Estimates, from a fitted model

Answer: the room-temperature ML-estimated bulk modulus of P3N2 is 56 GPa.
Hint: ErCr4 (I4/m, No. 87) has an ML-estimated elastic modulus of 114 GPa.
Short answer: ML-estimated mean atomic volume of C6H5HoZn8 is 11.07 Å³.
Al3Sc0.42Y0.58 (Pm-3m, No. 221) is associated with an ML-estimated bulk modulus of 80 GPa.
Inset: Tb2Hf2S7; ML-estimated heat conductivity = 1.56 W m⁻¹ K⁻¹.
In contrast, Co2SiPt (Fm-3m, No. 225) has an ML-estimated formation energy of -0.41 eV/atom.
For EuAlSn (space group P6_3/mmc, No. 194), the room-temperature ML-estimated volume per atom is 28 Å³.
Furthermore, La2Cs2Ti3O10 exhibits an ML-estimated highest Raman-active frequency of 109 meV.